Machine-learning estimates for real and hypothetical materials (not simulated directly).

cubic Ac4Sb3F3 (P-43m) by ML-r²SCAN and r²SCAN+rVV10 → static dielectric constant ε0 20.9